Estimates, from a fitted model

# ML-estimated temperature of fusion [K]; ML-estimated Debye temperature [kelvins]; ML-estimated bulk modulus K [GPa]
Pr$_{4}$Na$_{5}$Si$_{4}$O$_{16}$F | 1699 470 100
Zn$_{2}$Ba$_{3}$O$_{5}$ | 1661 312 87
Ga$_{4}$Se$_{3}$ | 958 254 40.5
Mo$_{4}$Sm$_{2}$O$_{11}$ | 1805 448 151
O$_{7}$Sb$_{2}$Gd$_{2}$ | 1924 439 158
Pd5Sn2 | 1453 274 151
rhombohedral Au$_{5}$MnSc$_{3}$ (R-3, rhombohedral) | 1571 224 126
Pt0.96Cu0.04 | 1890 244 288
Mo$_{5}$Au | 2036 337 257
Sb6F7 (Pnnm) | 569 191 24.8
Sc$_{3}$Sb$_{4}$As | 1422 274 69
NdEuO$_{3}$ | 2455 374 138
Ce$_{2}$B$_{3}$Au | 1894 326 113
RhCs$_{2}$ | 636 88.9 12.5
Cr3As | 1603 430 126
NdLi$_{8}$Te$_{6}$ | 1334 236 29.9
PF3 | 184 160 5.1
LaNa$_{3}$Br$_{6}$ | 822 168 17.6
rubidium hexafluorocobaltate(III) | 981 245 37.1
CdEuSiSe$_{4}$ | 1245 200 39.6
Sr0.8Ca0.2TiO3 | 2098 547 170
TiSi0.4Fe1.6 | 1832 503 180
Zr0.99Hf0.01Br3.23 | 820 146 15.2
Li2NiI4 (Pnma) | 714 144 16.8
cubic Tl$_{3}$Sr (Pm-3m, cubic) | 974 131 34.1
cubic Br$_{3}$PSr$_{3}$ (Pm-3m, cubic) | 1488 233 31.3
CoAl$_{2}$ | 1435 578 131
RbTaLi2Se4 | 984 145 15.7
MnAs2 | 1105 352 68
TbK$_{3}$F$_{6}$ | 1297 290 34.6
Dy26Ru8Al9 | 1249 222 74
Rh3Pb2Te2 | 1143 191 79